crystal; functional; remark; work of separation W_sep [J m-2]
RuAl(110) coating on Al-terminated Nb2AlC(0001); ML-r2SCAN+rVV10; this method failed a lab check; 4.16
Ga(010) coating on BAs(110); ML-r2SCAN+rVV10; this method failed a lab check; 1.63